# Output of a DFT surrogate for materials that may not exist

At the ML-DFT-r2SCAN level, PdHf7O16 (P-3m1) shows a bulk elastic modulus of 224 GPa.